Estimates, from a fitted model

# ML-estimated ΔH_f [eV/atom]; ML-estimated Debye temperature [K]; ML-estimated volume per atom [Å³]; ML-estimated thermal conductivity [W/(m K)]; ML-estimated bulk modulus [gigapascals]
tetragonal AlBr (P42/ncm) -0.87 209 27.1 2.21 18.6
KCl3 -1.14 175 28.1 0.91 11.1
Ta5C2 -0.59 382 14.12 37.3 264
Sb6I7 -0.22 123 38.4 0.73 17.0
CsScF4 (I41/a) -3.87 265 18.04 1.74 34.6
Rb2Mo4O13 -2.05 250 15.94 1.87 31.2
CaZn -0.24 263 26.4 68 34.1
Cd2Ge6 0.09 246 21.5 13.5 61